The Ge vacancy in ZnGeSbP (#9) (growth conditions most conducive to defect formation) was studied in ML-r²SCAN with HSE06 band edges (remark: further charges may be stable), where its E$_{form}$ (E$_F$ at midgap) equals 1.46 eV.
Within ML-r²SCAN+rVV10 with HSE06 band edges, P on Ga's site in Ga4As3P (P-43m) (in the growth that favours it most) (remark: further charges may be stable) is found to have an E$_{form}$ (E$_F$ at midgap) of 2.11 eV.